Machine-learning estimates, not calculations

{"compound": "Si", "system": "substitutional Cl paired with substitutional Te", "method": "estimated hybrid DFT (HSE06)", "remark": "shallow levels aren't counted", "double donor level (+2/+1) above Ev [eV]": 0.47}